Surrogate-model predictions

| formula | space group | system | functional | remark | result |
|---|---|---|---|---|---|
| corundum (Al2O3) | - | Ca on Al's site next to Na on Al's site | surrogate HSE06 | shallow levels aren't counted | -2/-3 level relative to the VBM 2.41 eV |
| HfZrO4 | Pc | oxygen interstitial beside beryllium at a zirconium site, an ordered alloy | ML-HSE06 | shallow levels aren't counted | ε(-2/-4) referenced to the valence band edge 2.71 eV |
| diamond cubic Si | Fd-3m | Nb on Si's site next to a vacancy of Si | estimated HSE06 | shallow levels aren't counted | transition level above valence band (0/-1) 0.49 eV |
| rock-salt MgO | - | C_O-P_O complex | ML-predicted HSE06 | shallow levels aren't counted | ε(-1/-3) referenced to the valence band edge 4.93 eV |